Surrogate-model predictions

[ML-predicted HSE06] ferroelectric orthorhombic HfO2, complex of Lu on the Hf sublattice and Y at a site normally held by Hf at nearest-neighbour separation: binding energy (positive if they attract) (Lu_Hf(0) + Y_Hf(0) → Lu_Hf–Y_Hf(0)) = 0.72 eV
[ML-estimated HSE06] corundum (Al2O3), complex of substitutional Re on the Al site and Zn substituting for Al at nearest-neighbour separation: pair binding energy (Re_Al(+2) + Zn_Al(-1) → Re_Al–Zn_Al(+1)) = 1.04 eV
[estimated HSE06] HfZrO4 in Pc, magnesium atom occupying a hafnium site paired with interstitial lithium, an ordered alloy: binding energy (positive if they attract) (Mg_Hf(-2) + Li_i(+1) → Mg_Hf–Li_i(-1)) = 0.97 eV
[surrogate HSE06] diamond, one Be atom in place of a host C atom adjacent to the Be_C substitutional defect: fixed-charge binding energy (q = 0) = 4.23 eV
[ML-estimated HSE06] β-Ga2O3, Si_Ga-Fe_i complex: neutral binding energy = -0.07 eV
[ML-predicted HSE06] hexagonal La2O3, P on La's site next to a vacancy of O: binding energy (positive if they attract) (P_La(0) + v_O(+2) → P_La–v_O(+2)) = 0.78 eV
[ML-predicted HSE06] anatase TiO2, S on the O sublattice adjacent to Si on the Ti sublattice: neutral complex dissociation energy = 0.46 eV
[surrogate HSE06] zinc-blende ZnSe, complex of an extra, interstitial Cu atom and a Li atom at an interstitial site: binding energy (positive if they attract) (Cu_i(-1) + Li_i(+1) → Cu_i–Li_i(0)) = 0.74 eV
[ML-estimated HSE06] zinc-blende ZnS, one C atom in an interstitial position as a nearest neighbour of the S monovacancy: association energy for v_S(0) + C_i(-1) → v_S–C_i(-1) = 2.06 eV
[surrogate HSE06] rutile GeO2 in P42/mnm, Ca on Ge's site next to Si on Ge's site: fixed-charge binding energy (q = +1) = 0.5 eV
[ML-predicted HSE06] wurtzite GaN, O on N's site next to interstitial Cu: pair binding energy for a Fermi level at the conduction band's bottom = 1.09 eV
[estimated HSE06] 4H-SiC in P63mc, Ga_C substitution paired with a Si atom occupying a C site: binding energy for all-neutral constituents = 0.36 eV